Surrogate-model predictions

{"formula": "monoclinic HfO2", "case": "Sn_Hf-H_i", "xc": "surrogate hybrid DFT (HSE06)", "binding energy (positive if they attract) (Sn_Hf(0) + H_i(+1) → Sn_Hf–H_i(+1)) [eV]": 0.1}